a-La0.52C0.07H0.41 (density 2.215 g/cm³) by ML-r²SCAN+rVV10 (remark: a learned potential made the glass) → Young's modulus 52 GPa
a-Zn0.51In0.4Ca0.09O1.2 by ML-r²SCAN+rVV10 (remark: a learned potential made the glass) → Young's modulus 97 GPa
a-Ge0.68Si0.32O2 by ML-r²SCAN+rVV10 (remark: a learned potential made the glass) → Young's modulus 50 GPa
a-Al0.54Si0.25B0.21O1.625 by ML-r²SCAN+rVV10 (remark: a learned potential made the glass) → Young's modulus 92 GPa
amorphous Fe0.8Nb0.07P0.13 alloy by ML-DFT (r2SCAN) (remark: a learned potential made the glass; the modulus is about 15% above a fully relaxed glass's) → Young's modulus 146 GPa
a-Sr0.36Te0.36S0.28 by ML-r²SCAN+rVV10 (remark: a learned potential made the glass) → Young's modulus 31 GPa
Fe-P-B glass (17 at.% P and 14 at.% B, balance Fe) by ML-DFT (r2SCAN) (remark: a learned potential made the glass; the modulus is about 15% above a fully relaxed glass's) → Young's modulus 164 GPa
amorphous Sb50Se18Ag32 by ML-r²SCAN+rVV10 (remark: a learned potential made the glass) → Young's modulus 38 GPa
amorphous As25Te19Sr33Se23 by ML-r²SCAN+rVV10 (remark: a learned potential made the glass) → Young's modulus 29 GPa
a-SnScSiHfOxNy (Sn:Sc:Si:Hf = 54:24:14:8, O:N = 69:31) by ML-r²SCAN+rVV10 (remark: a learned potential made the glass) → Young's modulus 123 GPa
a-HfNbOxNy (Hf:Nb = 92:8, O:N = 83:17) by ML-r²SCAN+rVV10 (remark: a learned potential made the glass) → Young's modulus 155 GPa
amorphous Si82N18 oxide by ML-r²SCAN+rVV10 (remark: a learned potential made the glass) → Young's modulus 70 GPa